Values estimated by a neural network for real and hypothetical materials.

* SnRuTiO<sub>6</sub> (P4<sub>2</sub>nm, tetragonal): ML-r2SCAN splitting between the top valence band and the next same-spin band 0.09 eV
* Zn<sub>4</sub>TeSe<sub>3</sub> (P3m1, trigonal): ML-r²SCAN+rVV10 and r²SCAN total infrared absorption intensity 1246 km/mol
* C<sub>10</sub>Cl<sub>12</sub>F<sub>6</sub>NO<sub>2</sub>P (P-1, triclinic): ML-r²SCAN + spin-orbit coupling valence-band spin-splitting constant 0.000 eV Å
* Ti<sub>2</sub>InGeSb (P-6m2, hexagonal): ML-r2SCAN stiffness coefficient c<sub>13</sub> 50 GPa
* ZnTe<sub>2</sub>H (P2<sub>1</sub>/c, monoclinic): ML-r²SCAN+rVV10 Poisson's ratio σ 0.26
* La<sub>2</sub>Pd<sub>6</sub>CuGe (C2/m, monoclinic): ML-r2SCAN mean imaginary part of the interband dielectric function from 800 to 2500 nm 31
* InGe<sub>3</sub> (P-4m2, tetragonal): ML-PBEsol DOS at the Fermi level 0.27 per eV per atom
* Sr<sub>2</sub>Pd<sub>7</sub>Al<sub>12</sub> (P-6, hexagonal): ML-r2SCAN interband imaginary permittivity ε″ at 5 eV 5.9
* CoRhAlSn (F-43m, cubic): ML-r2SCAN interband imaginary permittivity ε″ at 0.5 eV 14
* BeNi<sub>5</sub>Pt (Cmmm, orthorhombic): ML-r2SCAN reflectivity for light of wavelength 550 nm 66 %
* FeRh<sub>4</sub>Pt<sub>3</sub> (I4/mmm, tetragonal): ML-r2SCAN interband imaginary permittivity ε″ at 3 eV 15
* Zn3B2Cr12S24 (I-4m2): ML-r2SCAN hole effective mass m<sub>h</sub>* in the (001) plane 5 mₑ